Machine-learning estimates, not calculations

{"compound": "Co₂B (110)/Zn (0001)", "method": "ML-predicted r²SCAN+rVV10", "work of interfacial separation [J/m^2]": 3.54}
{"compound": "TiAl (101)–LaInO₃ (010) interface", "method": "ML-predicted r²SCAN+rVV10", "remark": "this method failed a lab check: a work of adhesion's change between two substrates", "work of separation (WoS) [J/m^2]": 3.27}